{"compound": "Pbcn W2C(101) on Fd-3m MgCu2(110)", "method": "ML-r²SCAN+rVV10", "remark": "this method failed a lab check", "W_sep [J/m²]": 3.73}
{"compound": "YBeFeCo2P3", "space_group": "Pnma", "method": "ML-r2SCAN", "bulk elastic modulus [GPa]": 168}
{"compound": "β-Al0.75In0.5Ga0.75O3/β-AlGaO3 on β-Ga2O3(−201)", "method": "an ML model of a dielectric-dependent hybrid + SOC", "remark": "this method failed a lab check", "hole barrier from β-Al0.75In0.5Ga0.75O3 into β-AlGaO3 [eV]": 0.49}
{"compound": "amorphous Mg34Si30Sn19In17 oxide", "method": "ML-r2SCAN", "remark": "a learned potential made the glass", "ε_s": 10.1}
{"compound": "Co0.33W0.29Ta0.24Nb0.14 metallic glass", "method": "ML-r2SCAN", "remark": "a learned potential made the glass", "gravimetric density [g/cc]": 14.25}
{"compound": "spinel MnIn2O4", "system": "(1 1 1) surface plane", "method": "ML-r²SCAN+U", "ionization energy [eV]": 4.41}
{"compound": "crystalline Ru3ScN4 on amorphous Al2O3", "method": "ML-r2SCAN", "remark": "a learned potential made the glass; this method failed a lab check", "metal gate effective work function [eV]": 3.95}
{"compound": "amorphous Ta0.7Sc0.3O2.2 on monolayer MoSe2", "method": "ML-r²SCAN with hybrid band edges", "remark": "a learned potential made the glass; this method failed a lab check", "conduction-edge offset (Ta0.7Sc0.3O2.2 relative to MoSe2) [eV]": 1.07}